Estimated by a model fitted to DFT

compound, method, remark, work of separation [J/m²]
hexagonal Hf(0001)/perovskite GdScO3(100), ML-r2SCAN+rVV10, this method failed a lab check: work of separation, 2.75
Pm-3m CuAu3(100) on Fd-3m MgCu2(100), ML-r2SCAN+rVV10, -, 3.12
P4/mmm TaRu(101) on Fm-3m Al(111), ML-r2SCAN+rVV10, -, 3.57
trigonal CaCd2Sb2(10-11)/CdSb-type ZnAs(001), ML-r2SCAN+rVV10, -, 0.83
orthorhombic Cu3Sn(021)/orthorhombic BiTi8O7(010), ML-r2SCAN+rVV10, -, 1.54
R-3m Sr3V2O8(01-12) on P42/n Ag4SiO4(101), ML-r2SCAN+rVV10, -, 0.92
hexagonal Ta2AlC(0001)/hexagonal MoC(11-20), ML-r2SCAN+rVV10, -, 5.01
monoclinic TaAs2(20-1)/hexagonal VB2(10-12), ML-r2SCAN+rVV10, -, 2.98
cubic TaIr3(111)/C15 YPt2(111), ML-r2SCAN+rVV10, -, 4.48
R-3m SrSn2As2(0001) on P21/m PbTi3O7(001), ML-r2SCAN+rVV10, this method failed a lab check: work of separation, 0.49
Mg(0001) bonded to Mo-terminated Mo3Si(001), ML-r2SCAN+rVV10, "this method has passed no lab check, and failed one on pairs that react", 2.23
P63/mmc Ru(10-10) on Cmcm AgCuS(010), ML-r2SCAN+rVV10, this method failed a lab check: work of separation, 2.85
cubic ThN(111)/orthorhombic NiSi(001), ML-r2SCAN+rVV10, -, 3.34
B2 HoMg(100)/fcc Co(110), ML-r2SCAN+rVV10, -, 3.39
fcc Cu(110)/η′-Cu6Sn5(110), ML-r2SCAN+rVV10, -, 2.6
rock-salt HoS(100)/tetragonal ZrH2(101), ML-r2SCAN+rVV10, -, 1.31